The following values are all machine-learning estimates of the named functional's results, rather than calculations or measurements. Some random noise has been added.

The predicted binding energy (positive if they attract) (between neutral defects) for a vacancy of Sn next to Ta on Sn's site in rutile SnO2 (P42/mnm), using ML-predicted HSE, is 2.7 eV.
Checked the ML-predicted HSE binding energy of the complex for neutral defects (> 0 is attractive) for a complex of interstitial Pt and a F substitutional on C (Pt$_\text{i}$–F$_\text{C}$) in 4H-SiC (P6$_3$mc) and got 5.1 eV.
In the case of the copper-selenium pair (Cuᵢ–Se_C) in 4H-silicon carbide, the E_bind (energy cost of separating the pair) for neutral pair from neutral constituents from ML-predicted HSE is about -0.1 eV.
Turning to a substitutional bromine impurity at the oxygen site next to a substitutional tellurium impurity at the oxygen site (BrO–TeO) in rock-salt MgO, the ML-predicted HSE binding energy (isolated defects minus complex) for neutral defects amounts to about 0.10 eV.
The ML-predicted HSE binding energy (positive means attraction) for neutral pair from neutral constituents for the Ge–Nb complex (Ge<sub>Cd</sub>–Nb<sub>i</sub>) in zinc-blende CdTe is 1.5 eV.
ML-predicted HSE | the N_O–Na_i pair in alpha-aluminum(III) oxide (R-3c) | binding energy (positive if they attract) (between neutral defects) | about 5.15 eV
